All results below come from a machine-learned surrogate that estimates what the named method would give; none is a calculation or measurement. Some random noise has been added.

The estimated DFT-HSE06 number for the E$_{bind}$ (positive if bound) for neutral defects of iron at an interstitial site neighboring vanadium at an interstitial site in rutile tin(IV) oxide is 0.17 eV.
When Pt at an interstitial site complexed with substitutional Mo in Ge is treated with estimated DFT-HSE06, the E_b (neutral pair from neutral constituents, positive if bound) is 2.26 eV.
This section concerns the C_i defect at the buried interface of MoAl5 (relaxed from COD 1522874)-covered Ge (111) (remark: an idealized interface), whose minimum segregation energy (interface minus semiconductor interior, at the most favourable site) in estimated DFT-r2SCAN is about -2.7 eV.
The binding energy (positive if they attract) (between neutral defects) for substitutional Sn complexed with substitutional Cu (SnGe–CuGe) in diamond-cubic Ge, according to estimated DFT-HSE06, is 0.0 eV.
With the estimated DFT-HSE06 functional, the incremental binding energy (separate cluster and interstitial minus the combined complex, all neutral) for silver at an interstitial site attached to a cluster of two In substituted next to a vacancy in diamond-cubic Ge works out to 2.3 eV.
In this work, the separation energy per unit area (after relaxation, impurity kept on the side that minimizes the energy) for Mo (110) on rock salt-structured TaN (001) with an amount of oxygen equivalent to 3/4 ML where the two meet (remark: this method has passed no lab check, and failed one on pairs that react) at the estimated r²SCAN+rVV10 level is 1.7 J m⁻².
Q: What is the estimated DFT-HSE06 binding energy E_b for neutral pair from neutral constituents (positive if bound) for the P(O)–Ptᵢ pair in anatase titanium dioxide? A: 3.11 eV.
